Machine-learning estimates, not calculations

Task: estimate the estimated r2SCAN+rVV10 result for trigonal silicon ditelluride (0001) deposited on tetragonal molybdenum disilicide (101).
Answer: work per unit area to separate the interface into two free surfaces 1.15 J m⁻²

Task: estimate the estimated r2SCAN+rVV10 result for R-3c Ga2O3(0001) on Fm-3m K2Te(111).
Answer: work per unit area to separate the interface into two free surfaces 0.74 J m⁻²

Q: What does estimated r2SCAN+rVV10 give for Pm-3m ScPt3(100) on I4/mmm Ca4P2O(001) (remark: this method failed a lab check: work of separation)?
A: The work per unit area to separate the interface into two free surfaces is 1.98 J m⁻².

Task: estimate the estimated r2SCAN+rVV10 result for Ba(110) on Ga2O3(010) (β-gallia structure) (remark: this method failed a lab check: a work of adhesion's change between two substrates).
Answer: reversible work per unit area to separate the interface into two free surfaces 2.81 J m⁻²

Q: What does estimated r2SCAN+rVV10 give for R-3m KErS2(0001) on I4/mmm Pr2O2Te(101)?
A: The work per unit area to separate the interface into two free surfaces is 1.1 J m⁻².

Q: What does estimated r2SCAN+rVV10 give for cubic TmAu(111) deposited on rhombohedral aluminum carbide (0001) (remark: this method failed a lab check: work of separation)?
A: The work per unit area to separate the interface into two free surfaces is 1.63 J m⁻².

Task: estimate the estimated r2SCAN+rVV10 result for CsCl-type YbIn(100) deposited on orthorhombic silicon diselenide (010) (remark: this method failed a lab check: work of separation).
Answer: work per unit area to separate the interface into two free surfaces 1.49 J m⁻²

Q: What does estimated r2SCAN+rVV10 give for antimony(0001) bonded to iridium monosilicide (011) (remark: this method has passed no lab check, and failed one on pairs that react)?
A: The reversible work per unit area to separate the interface into two free surfaces is 0.97 J m⁻².

Task: estimate the estimated r2SCAN+rVV10 result for orthorhombic YGe(010) deposited on cubic strontium chloride (110) (remark: this method failed a lab check: work of separation).
Answer: work per unit area to separate the interface into two free surfaces 0.64 J m⁻²

Q: What does estimated r2SCAN+rVV10 give for hexagonal SrPd5(11-21) deposited on tetragonal cobalt distannide (110)?
A: The work per unit area to separate the interface into two free surfaces is 2.55 J m⁻².

Q: What does estimated r2SCAN+rVV10 give for cubic HfRu(100) deposited on orthorhombic lanthanum scandate (001) (remark: this method failed a lab check: work of separation)?
A: The work per unit area to separate the interface into two free surfaces is 2.59 J m⁻².

Q: What does estimated r2SCAN+rVV10 give for vanadium(110) bonded to tantalum disilicide (10−11) (remark: this method has passed no lab check, and failed one on pairs that react)?
A: The reversible work per unit area to separate the interface into two free surfaces is 4.4 J m⁻².

Task: estimate the estimated r2SCAN+rVV10 result for tetragonal niobium phosphide (101) deposited on zinc-blende zinc telluride (110) (remark: this method failed a lab check: work of separation).
Answer: work per unit area to separate the interface into two free surfaces 1.42 J m⁻²

Task: estimate the estimated r2SCAN+rVV10 result for Fd-3m ZnAl2O4(110) on I4mm BaSrTi2O6(100) [perovskite (110)].
Answer: work per unit area to separate the interface into two free surfaces 2.84 J m⁻²

Q: What does estimated r2SCAN+rVV10 give for Pm-3m YPt3(111) on F-43m BAs(111)A (remark: this method failed a lab check: work of separation)?
A: The work per unit area to separate the interface into two free surfaces is 2.91 J m⁻².

Q: What does estimated r2SCAN+rVV10 give for orthorhombic zirconium monosilicide (010) deposited on hexagonal beryllium oxide (10-10) (remark: this method failed a lab check: work of separation)?
A: The work per unit area to separate the interface into two free surfaces is 0.58 J m⁻².

Q: What does estimated r2SCAN+rVV10 give for hexagonal holmium(10-11) deposited on AuCu3-type TmIn3(111)?
A: The work per unit area to separate the interface into two free surfaces is 2.17 J m⁻².

Task: estimate the estimated r2SCAN+rVV10 result for fcc copper(111) deposited on tetragonal CuMnAs(001).
Answer: work per unit area to separate the interface into two free surfaces 3.21 J m⁻²

Q: What does estimated r2SCAN+rVV10 give for Pm-3m SmRh(100) on P63mc MoN(10-10)?
A: The work per unit area to separate the interface into two free surfaces is 3.77 J m⁻².

Task: estimate the estimated r2SCAN+rVV10 result for hexagonal molybdenum mononitride (10-11) deposited on orthorhombic scandium monosilicide (010).
Answer: work per unit area to separate the interface into two free surfaces 2.68 J m⁻²

Q: What does estimated r2SCAN+rVV10 give for rhombohedral gallium fluoride (01-12) deposited on rhombohedral ferric oxide (10-11)?
A: The work per unit area to separate the interface into two free surfaces is 1.44 J m⁻².

Task: estimate the estimated r2SCAN+rVV10 result for I4/mcm CuAl2(101) on P21/m In6S7(001) (remark: this method failed a lab check: work of separation).
Answer: work per unit area to separate the interface into two free surfaces 1.13 J m⁻²

Q: What does estimated r2SCAN+rVV10 give for orthorhombic cobalt monoboride (001) deposited on hexagonal chromium aluminum carbide (0001)?
A: The work per unit area to separate the interface into two free surfaces is 5.14 J m⁻².

Q: What does estimated r2SCAN+rVV10 give for tetragonal titanium diantimonide (112) deposited on cubic lithium bromide (110) (remark: this method failed a lab check: work of separation)?
A: The work per unit area to separate the interface into two free surfaces is 0.53 J m⁻².